Properties predicted by machine learning for known or invented materials (not simulated directly)

Q: What does ML-r2SCAN+rVV10 give for LaSeCl (P4/nmm) (at 300 kelvin)?
A: The lattice thermal conductivity κ_pure of isotopically pure material is 4.1 W/(m K).

Q: What does ML-r2SCAN+U give for CrFe2BiO6 (R3) (at 300 kelvin)?
A: The lattice thermal conductivity κ_pure of isotopically pure material is 5.5 W/(m K).

Q: What does ML-DFT (r2SCAN) give for Cu12SiSn3Bi4S16 (P2_1/c)?
A: The direction-averaged phonon thermal conductivity of the isotopically pure crystal at 300 K from the Boltzmann transport equation with r2SCAN is 0.73 W/(m K).

Q: What does ML-r2SCAN+rVV10 give for Al2CuAgS4 (I-4) (temperature: 300)?
A: The direction-averaged phonon thermal conductivity of the isotopically pure crystal at 300 K from the Boltzmann transport equation with r2SCAN is 2.17 W/(m K).

Task: estimate the ML-r2SCAN+U result for SnCrF7 (P2_1) (at 300 kelvin).
Answer: lattice thermal conductivity κ_pure of isotopically pure material 2.66 W/(m K)

Task: estimate the ML-DFT (r2SCAN) result for In2AgLiSe4 (P222_1).
Answer: direction-averaged phonon thermal conductivity of the isotopically pure crystal at 300 K from the Boltzmann transport equation with r2SCAN 1.62 W/(m K)

Q: What does ML-r2SCAN+rVV10 give for SnNiNaCsTe4 (Fdd2) (temperature: 300)?
A: The direction-averaged phonon thermal conductivity of the isotopically pure crystal at 300 K from the Boltzmann transport equation with r2SCAN is 0.35 W/(m K).

Q: What does ML-DFT (r2SCAN) give for Pt2NiS4 (P2/m) (temperature: 300)?
A: The direction-averaged phonon thermal conductivity of the isotopically pure crystal at 300 K from the Boltzmann transport equation with r2SCAN is 14.8 W/(m K).

Task: estimate the ML-DFT (r2SCAN) result for ordered Sr0.2Ba0.8S (C2/m) (at 300 kelvin).
Answer: lattice thermal conductivity κ_pure of isotopically pure material 4.2 W/(m K)

Task: estimate the ML-DFT (r2SCAN) result for TaNaO3 (C2/m) (at 300 kelvin).
Answer: lattice thermal conductivity κ_pure of isotopically pure material 3.19 W/(m K)

Q: What does ML-r2SCAN+rVV10 give for Bi2Sb2Te3Se3 (R3m)?
A: The direction-averaged phonon thermal conductivity of the isotopically pure crystal at 300 K from the Boltzmann transport equation with r2SCAN is 1.43 W/(m K).

Q: What does ML-DFT (r2SCAN) give for Cr4Cd3Ag6Se9S3 (R3) (temperature: 300)?
A: The direction-averaged phonon thermal conductivity of the isotopically pure crystal at 300 K from the Boltzmann transport equation with r2SCAN is 0.51 W/(m K).

Q: What does ML-DFT (r2SCAN) give for Sr2SnO4 (P42/mbc)?
A: The direction-averaged phonon thermal conductivity of the isotopically pure crystal at 300 K from the Boltzmann transport equation with r2SCAN is 3.12 W/(m K).

Q: What does ML-DFT (r2SCAN) give for Nb3Sb2Te5 (Ama2) (at 300 kelvin)?
A: The lattice thermal conductivity κ_pure of isotopically pure material is 8.6 W/(m K).

Q: What does ML-DFT (r2SCAN) give for Ba3MgSi4W4N16 (P-1) (temperature: 300)?
A: The direction-averaged phonon thermal conductivity of the isotopically pure crystal at 300 K from the Boltzmann transport equation with r2SCAN is 2.85 W/(m K).

Q: What does ML-DFT (r2SCAN) give for TaSnInO6 (P312) (at 300 kelvin)?
A: The lattice thermal conductivity κ_pure of isotopically pure material is 12.5 W/(m K).

Q: What does ML-DFT (r2SCAN) give for SrB6O4N4 (C2/c) (temperature: 300)?
A: The direction-averaged phonon thermal conductivity of the isotopically pure crystal at 300 K from the Boltzmann transport equation with r2SCAN is 9.9 W/(m K).

Q: What does ML-DFT (r2SCAN) give for Gd4Si3S12 (P2_1/c) (at 300 kelvin)?
A: The lattice thermal conductivity κ_pure of isotopically pure material is 0.86 W/(m K).

Q: What does ML-DFT (r2SCAN) give for Li3Cd2In3Te8 (P-4)?
A: The direction-averaged phonon thermal conductivity of the isotopically pure crystal at 300 K from the Boltzmann transport equation with r2SCAN is 3.15 W/(m K).

Task: estimate the ML-DFT (r2SCAN) result for TaTl3Sr3Si2O14 (P321).
Answer: direction-averaged phonon thermal conductivity of the isotopically pure crystal at 300 K from the Boltzmann transport equation with r2SCAN 0.95 W/(m K)

Task: estimate the ML-r2SCAN+U result for MnHf4V6O24 (R-3) (at 300 kelvin).
Answer: lattice thermal conductivity κ_pure of isotopically pure material 1.52 W/(m K)

Q: What does ML-DFT (r2SCAN) give for LiCuSe4 (P2/c) (at 300 kelvin)?
A: The lattice thermal conductivity κ_pure of isotopically pure material is 1.44 W/(m K).

Q: What does ML-DFT (r2SCAN) give for SrLaHfTaO7 (Imma) (at 300 K)?
A: The lattice thermal conductivity κ_pure of isotopically pure material is 2.15 W/(m K).

Task: estimate the ML-r2SCAN+rVV10 result for Pb7Sb2F20 (P2_1/m) (at 300 kelvin).
Answer: lattice thermal conductivity κ_pure of isotopically pure material 0.64 W/(m K)